Formula & Theory & Remark & W_sep [J m⁻²] \\
\hline
BL LaBr3 & ML-r2SCAN+rVV10 & this method failed a lab check & 0.29 \\
BL ZrVS4 & ML-r2SCAN+rVV10 & this method failed a lab check & 0.32 \\